Estimates, from a fitted model

For each compound: ML-estimated high-frequency dielectric constant; ML-estimated band gap energy [eV]; ML-estimated θ_D [K]; ML-estimated point of fusion [K]
Y$_{3}$IO$_{4}$ 4.11 4.96 338 2300
PdCa$_{3}$Br$_{8}$ 3.32 2.26 161 870
NaNbSeO5 3.74 3.68 357 1100
Bi$_{3}$AgCsI$_{11}$ 6.7 1.66 105 680
Cr$_{2}$BaS$_{4}$ 7.1 1.46 303 1700
BaSiAg$_{2}$S$_{4}$ 5.5 2.40 223 1300
Sr$_{2}$KBr$_{5}$ 2.86 5.95 160 940
Al0.56In0.03Ga0.41N0.85C0.15 4.74 3.96 701 2000
Co$_{2}$InN$_{3}$ 12.6 0.61 424 1300
B$_{2}$C$_{3}$MgPb 8.5 1.53 405 1400
TeMo2O8 5.1 3.04 294 950
CdErRbTe$_{3}$ 6.4 1.79 144 1300
EuTe$_{0.94}$S$_{0.06}$ 6.7 2.03 189 1900
Al$_{2}$Sc$_{2}$GeTe$_{4}$ 11.5 0.72 227 1300
ZrBr$_{2.9}$Cl$_{0.2}$ 8.0 0.96 150 820
ZrCsF$_{5}$ 2.14 8.59 211 810